Machine-learned estimates follow: all values approximate what the named method would give, and none is a calculation or measurement. Some random noise has been added.

When a substitutional hafnium impurity at the aluminum site next to a substitutional boron impurity at the aluminum site in B3 aluminium arsenide is treated with ML-predicted DFT-HSE06, the binding energy (positive if they attract) (between neutral defects) is about 0.5 eV.
Evaluating the Eb (energy released on pairing) for neutral defects for the complex formed by silver at an interstitial site and titanium at an interstitial site in bixbyite In₂O₃ (Ia3̄, cubic) with ML-predicted DFT-HSE06 gives 0.4 eV.
At the ML-predicted DFT-HSE06 level, the binding energy of the complex (neutral pair from neutral constituents, positive = bound) for a nearest-neighbor Cr_Zr–F_i pair in baddeleyite (zirconia) is 1.45 eV.
For the pair binding energy (isolated defects minus complex) for neutral pair from neutral constituents for Cu incorporated on the Zn sublattice adjacent to C at an interstitial site in zinc-blende ZnS, the ML-predicted DFT-HSE06 value is 2.3 eV.
This section concerns C on In's site next to interstitial F in zinc-blende InP (F-43m), whose binding energy of the complex for neutral pair from neutral constituents (energy released on pairing) in ML-predicted DFT-HSE06 is about 1.0 eV.
ML-predicted DFT-HSE06 pair binding energy (neutral pair from neutral constituents, energy released on pairing) for an O vacancy next to a Si-for-O substitution in A-La₂O₃: 3.21 eV.
The pair binding energy (energy of the isolated neutral defects minus that of the neutral pair) that ML-predicted DFT-HSE06 assigns to an added platinum atom on top of the layer as a nearest neighbour of an extra gold atom on the monolayer in 1L-MoTe₂ is about 2.8 eV.
Within the ML-predicted DFT-HSE06 approximation, the binding energy (neutral defects, energy released on pairing) for palladium at an interstitial site adjacent to hydrogen at an interstitial site ($\mathrm{Pd_{i}}$–$\mathrm{H_{i}}$) in diamond (carbon) takes the value 3.2 eV.
With exchange and correlation described by ML-predicted DFT-HSE06, the binding energy (positive if they attract) (between neutral defects) for the Cd–vacancy complex (Cd_Al–V_La) in rhombohedral LaAlO₃ is -0.5 eV.
In ML-predicted DFT-HSE06, the association energy (neutral pair from neutral constituents, energy cost of separating the pair) associated with a substitutional hafnium dopant next to a substitutional antimony dopant in diamond (carbon) is 0.86 eV.
The ML-predicted DFT-HSE06 pair binding energy (neutral defects, positive = bound) for a pair made of a vacancy on the selenium sublattice and iron substituting for tungsten in 2H-WSe2 (No. 194) is about 1.09 eV.
Using ML-predicted DFT-HSE06, we find that the binding energy (positive if they attract) (between neutral defects) for a tantalum–niobium defect pair (Ta_i–Nb_W) in tungstenite (tungsten disulphide) (P63/mmc) is 1.7 eV.
Note that the ML-predicted DFT-HSE06 association energy for neutral pair from neutral constituents (energy released on pairing) for Ru on Ti's site next to interstitial Cu in rutile TiO2 (P42/mnm) is about 2.5 eV.
The ML-predicted DFT-HSE06 result for the binding energy (positive if they attract) (between neutral defects) of a Co interstitial next to a Hf interstitial (Co_i–Hf_i) in baddeleyite (O2Zr) is 0.0 eV.
